# Values estimated by a neural network (not first-principles results)

Task: estimate the ML-DFT-HSE06 result for As2 H9 N1 O6 Te2 (P$\bar{1}$, No. 2).
Answer: estimated least direct gap 4.90 eV

Task: estimate the ML-DFT-HSE06 result for Ag3 Mg2 Nb1 O17 P4 (Pm, No. 6).
Answer: net moment 0.001 μB per atom